- cubic Ge$_{5}$S$_{6}$ (space group No. 221): ML-r²SCAN bulk resistivity at room temperature 52 micro-ohm cm
- Mg$_{2}$NF(001) on a zinc-blende BN(110) substrate: ML-r2SCAN+rVV10 (remark: this method failed a lab check) work per unit area to separate the interface into two free surfaces 0.98 J/m2
- hexagonal RbGe$_{2}$V$_{3}$O$_{9}$ (space group No. 194): ML-r2SCAN+U, with HSE06's ε∞ static k value 9.2
- trigonal Mg$_{2}$Ga$_{2}$Tc$_{2}$O$_{9}$ (space group No. 165), Fe atom occupying a Mg lattice site: ML-DD-RSH-CAM (remark: further charges may be stable) transition level ε(1+/0) measured from the VBM 2.82 eV
- CaO$_{2}$(001)/trigonal SiO$_{2}$(01-11): ML-r2SCAN+rVV10 with HSE06 band edges valence band offset E$_{v}$(CaO$_{2}$) − E$_{v}$(SiO$_{2}$) 1.83 eV
- tetragonal NiAu$_{2}$Zn$_{3}$(102) slab (space group No. 123): ML-r²SCAN surface formation energy 1.15 J/m2
- monoclinic Ta$_{16}$Bi$_{2}$PdW$_{3}$ (space group No. 5): ML-GGA-PBEsol bulk modulus 194 GPa
- amorphous Hf58Ga24Zn18 oxynitride with 17% N: ML-r²SCAN (remark: a learned potential made the glass) ε(0) 18.2
- orthorhombic FeAlCl$_{5}$ (space group No. 63): ML-r2SCAN+U modulus of elasticity in shear 6.4 GPa
- tetragonal RaCaZrBi$_{2}$O$_{9}$ (space group No. 141): ML-HSE estimated band-gap energy 2.05 eV
- Ge–Te–Se glass (28 at.% Ge, 34 at.% Te and 38 at.% Se): ML-r2SCAN+rVV10 (remark: a learned potential made the glass) ρ 4.77 g cm⁻³
- orthorhombic GaIn$_{4}$Sb$_{5}$ (space group No. 44): ML-HSEsol clamped-ion dielectric permittivity ε(∞) 14.2
- Zn(0001) on Y2O3(110) (bixbyite structure): ML-r2SCAN+rVV10 with HSE06 band edges n-type Schottky barrier height 2.13 eV
- BeGeAs2 (space group I-42d): ML-r2SCAN+rVV10 α$_{V}$/3 at 300 K 6.0 ppm/°C
- tetragonal Y$_{3}$Mg$_{9}$MnGa$_{3}$(101) slab (space group No. 139): ML-r²SCAN surface formation energy 1.04 J/m2
- ordered inverse spinel Zn$_{2}$TiO$_{4}$, vanadium atom occupying a Ti lattice site: ML-HSE (remark: further charges may be stable) transition level ε(1+/0) measured from the VBM 1.96 eV